Source of all values: a machine-learned model estimating the named method's output, not calculations or measurements. Some random noise has been added.

If you need the minimum segregation energy (interface minus semiconductor interior, at the most favourable site) for a substitutional B atom at the interface of Mo3Ge on SiGe(110) (remark: an idealized interface), ML-predicted r2SCAN gives -0.97 eV.
ML-predicted r2SCAN | the Mg-on-Si substitution placed at the Nb2Se-on-Si(001) interface (remark: an idealized interface) | dopant segregation energy | -3.0 eV
Within ML-predicted r2SCAN, the segregation energy for the CaGe/SiGe(001) heterointerface hosting interstitial Hf (remark: an idealized interface) comes to about -1.5 eV.
ML-predicted r2SCAN | Sb on a host lattice site at the junction of HfGe and Si(110) (remark: an idealized interface) | interfacial segregation energy | about -1.1 eV
Density functional theory with ML-predicted r2SCAN puts the dopant segregation energy (positive if the dopant prefers the semiconductor interior to every interface site) for the Ag/Ge(111) interface with a substitutional Al atom (remark: an idealized interface) at -0.46 eV.
For an extra Al atom between lattice sites at the junction of W and Si(111) (remark: an idealized interface), ML-predicted r2SCAN gives the segregation energy (energy change on moving the dopant from inside the semiconductor to its most stable interface site) as -1.9 eV.
[ML-predicted r2SCAN] The dopant segregation energy (best interface site relative to the semiconductor interior, negative if the interface is preferred) for N occupying one Ge site at the Ge(111) face beneath a layer of Mo3Si (remark: an idealized interface) is -2.90 eV.
ML-predicted r2SCAN puts the segregation energy (best interface site versus semiconductor bulk, negative values favour pile-up) for the amorphous ScTaO4/Si(001) heterointerface hosting interstitial Ag (remark: an idealized interface; a learned potential made the glass) at about -1.8 eV.
